# Estimates from a network trained on simulations for materials that may not exist (not calculations)

ML-r2SCAN+rVV10 with HSE06 band edges run on Fm-3m Au(110) on F-43m GaSb(110) (remark: this method failed a lab check) finished: barrier height Φ_Bn = 0.53 eV
ML-r2SCAN+rVV10 with HSE06 band edges run on Cs2TeCl6(100) (Fm-3m) with a Ti5Te4(100) (I4/m) overlayer (remark: this method failed a lab check) finished: barrier height Φ_Bn = 0.97 eV
ML-r2SCAN+rVV10 with HSE06 band edges run on BaAgP(10-12) (P6_3/mmc) with an YRh2(110) (Fd-3m) overlayer (remark: this method failed a lab check) finished: barrier height Φ_Bn = 0.45 eV
ML-r2SCAN+rVV10 with HSE06 band edges run on GaF3(11-20) (R-3c) with a HoS(100) (Fm-3m) overlayer, coincidence cell 2 (remark: this method failed a lab check; 4f levels left out) finished: barrier height Φ_Bn = 0.59 eV
ML-r2SCAN+rVV10 with HSE06 band edges run on CrN(100) (Fm-3m) with a W(110) (Pm-3n) overlayer (remark: this method failed a lab check) finished: barrier height Φ_Bn = 0.38 eV
ML-r2SCAN+rVV10 with HSE06 band edges run on LaOS(110) (Cmce) with a PtCoO2(0001) (R-3m) overlayer (remark: this method failed a lab check) finished: barrier height Φ_Bn = 2.03 eV
ML-r2SCAN+rVV10 with HSE06 band edges run on I4/mcm Cr5B3(001) on Fd-3m Ge(111) (remark: this method failed a lab check) finished: barrier height Φ_Bn = 0.58 eV
ML-r2SCAN+rVV10 with HSE06 band edges run on SeTe(110) (Fm-3m) with a Nb5Si3(110) (I4/mcm) overlayer (remark: this method failed a lab check) finished: barrier height Φ_Bn = 0.36 eV
ML-r2SCAN+rVV10 with HSE06 band edges run on Y2GeO5(10-1) (C2/c) with a Pd(111) (Fm-3m) overlayer (remark: this method failed a lab check) finished: barrier height Φ_Bn = 2.58 eV
ML-r2SCAN+rVV10 with HSE06 band edges run on IrAs3(100) (Im-3) with a LaRh2(110) (Fd-3m) overlayer (remark: this method failed a lab check) finished: barrier height Φ_Bn = 1.00 eV
ML-r2SCAN+rVV10 with HSE06 band edges run on CaSO4(001) (Cmcm) with a NdZn(100) (Pm-3m) overlayer (remark: this method failed a lab check; 4f levels left out) finished: barrier height Φ_Bn = 2.10 eV
ML-r2SCAN+rVV10 with HSE06 band edges run on Im-3m Na(110) on I4/mmm Sr4P2O(101) (remark: this method failed a lab check) finished: barrier height Φ_Bn = 0.38 eV
ML-r2SCAN+rVV10 with HSE06 band edges run on Pm-3m BaMoO3(100) on F-43m BN(100) (remark: this method failed a lab check) finished: barrier height Φ_Bn = 3.67 eV
ML-r2SCAN+rVV10 with HSE06 band edges run on MgCN2(01-12) (R-3m) with a V3Si(100) (Pm-3n) overlayer (remark: this method failed a lab check) finished: barrier height Φ_Bn = 1.84 eV
ML-r2SCAN+rVV10 with HSE06 band edges run on I41md NbP(001) on Pnma YCuS2(100) (remark: this method failed a lab check) finished: barrier height Φ_Bn = 0.97 eV
ML-r2SCAN+rVV10 with HSE06 band edges run on K2S(111) (Fm-3m) with a PdHg(101) (P4/mmm) overlayer, coincidence cell 3 (remark: this method failed a lab check) finished: barrier height Φ_Bn = 1.85 eV